| Crystal | Space group | System | Functional | Remark | Result |
|---|---|---|---|---|---|
| monoclinic KLiMnS2 | C2/m | S on the Li site, in the growth environment that most promotes this defect | ML-r²SCAN+rVV10 with HSE06 band edges | further charges may be stable | formation energy with the Fermi level at midgap 1.66 eV |
| SrHf4(PO4)6 | R-3 | Tm on Sr's site, in the growth that favours it most | ML-r²SCAN with HSE06 band edges | further charges may be stable | formation energy with the Fermi level at midgap 1.47 eV |
| monoclinic CaIn2O4 | P2_1/c | In on the Ca site, in the growth environment that most promotes this defect | ML-r²SCAN with HSE06 band edges | further charges may be stable | formation energy with the Fermi level at midgap -1.19 eV |
| orthorhombic Tl2Cr3O12 | Pbcn | O-site vacancy, in the growth environment that most promotes this defect | ML-r²SCAN with HSE06 band edges | further charges may be stable | formation energy with the Fermi level at midgap 0.59 eV |
| monoclinic Be2Si2As3P | C2 | C substitutional on P, in the growth environment that most promotes this defect | ML-r²SCAN with HSE06 band edges | further charges may be stable | formation energy with the Fermi level at midgap 1.43 eV |
| monoclinic W2NCl9 | P2_1/c | Na interstitial defect | an ML model of the study of a defect (r²SCAN+rVV10, against HSE06's band edges, with one trapped carrier's self-interaction removed) | further charges may be stable | defect formation energy E_f (EF at midgap, most favorable chemical potentials) -0.56 eV |
| moskvinite-(Y) (KNa2YSi6O15) | - | Cd substitutional on Y, in the growth environment that most promotes this defect | ML-r²SCAN with HSE06 band edges | further charges may be stable | formation energy with the Fermi level at midgap 0.16 eV |
| orthorhombic La2NI3 | Cmme | Te substitutional on I | an ML model of the study of a defect (r²SCAN, against HSE06's band edges) | further charges may be stable | defect formation energy E_f (EF at midgap, most favorable chemical potentials) 0.79 eV |